Task: estimate the ML-r2SCAN result for MnZn<sub>4</sub>Cr<sub>2</sub>Au<sub>12</sub> (space group P4mm, no. 99).
Answer: minimum unscreened plasma energy over polarizations 4.8 eV

Q: What does ML-r²SCAN with HSE06 band edges give for H<sub>i</sub> in AgCu<sub>3</sub>O<sub>2</sub> (space group R-3m, no. 166) (at the chemical potential limit most favorable to the defect) (remark: further charges may be stable)?
A: The formation energy at the VBM for charge state -1 is 3.4 eV.

Q: What does ML-r2SCAN give for Ag<sub>3</sub>Zn<sub>8</sub>Al (space group P3m1, no. 156)?
A: The R at λ = 633 nm is 76 %.

Q: What does ML-r2SCAN give for Ca<sub>5</sub>Nb<sub>5</sub>TlCuRh<sub>4</sub> (space group I4/mmm, no. 139)?
A: The interband ε<sub>2</sub> at 1.25 eV is 27.